At the ML-r2SCAN with HSE06's shift level, non-crystalline 54.8Al2O3-25.8HfO2-6.5Y2O3-12.9SrO (mol%) (remark: a learned potential made the glass; this method failed a lab check) shows a predicted Tauc gap of 5.8 eV.

At the ML-r2SCAN meta-GGA level, an amorphous SiO2/HfO2 gate stack with 50% Ta–50% Tm oxide dipole layer (remark: a learned potential made the glass; this method failed a lab check; the HfO2 is largely crystalline) shows a threshold shift of -0.08 V.

According to ML-r2SCAN with HSE06 band edges, a film of YZn on O-terminated diamond(100) (remark: this method failed a lab check) has an electron barrier of 4.1 eV.

According to ML-r2SCAN+rVV10, Ba4ZrSi2Ag6Te12 (space group Pbam) has a bulk modulus of 39 GPa.

According to ML-r2SCAN+rVV10, the (01-18) facet of Ba12Cu3Sb16Ru2Au6 (space group R-3m) has a work function of 3.6 eV.

According to ML-r2SCAN+rVV10, cubic RuSi(100) covered by cubic ScAl3(110) (remark: this method failed a lab check) has a work of separation of 3.4 J/m².

At the ML-r2SCAN with HSE06 band edges level, chlorine on the oxygen site in LaZnAsO (space group P4/nmm) (in the growth that favours it most) (remark: further charges may be stable) shows a formation energy with Fermi level in mid gap of 1.5 eV.

At the ML-r2SCAN meta-GGA level, ZrHf2Sb (space group P42/mmc) shows a bulk modulus of 115 GPa.

According to ML-r2SCAN meta-GGA, the (110) surface of SnMgZn2 (space group Fm-3m) has an adsorption energy of CO by r2SCAN of -0.5 eV.

According to ML-r2SCAN+rVV10, the (100) facet of GeSi5 (space group Pmma) has an ionization potential of 5.1 eV.

At the ML-HSE06 hybrid DFT level, lutetium on the calcium site in calcium scandate (space group Cmcm) (remark: further charges may be stable) shows a transition level above valence band (+1/0) of 4.5 eV.

At the ML-r2SCAN+rVV10 level, the (110) facet of mercury(II) hydroxide nitrate (space group P2_1/c) shows an ionization potential of 7.5 eV.

According to ML-HSE06 on a learned potential's paths, lead diffusion via vacancies in lead niobium oxide PbNb2O4 (space group Cmcm) (ion charge: 2, path: the easiest) has a migration barrier of 1.3 eV.

At the ML-r2SCAN meta-GGA level, the (310) facet of La2Ge2Pd7Pt14 (space group C2/m) shows a surface energy of 1.6 J/m².

At the ML-r2SCAN+rVV10 level, sulfur trioxide (space group C2/m) (remark: without LO-TO splitting) shows a highest zone-center phonon frequency of 1466 cm⁻¹.

At the ML-r2SCAN+rVV10 level, non-crystalline As13Ge6Sb8Se73 (remark: a learned potential made the glass) shows a density of 4.5 g/cm³.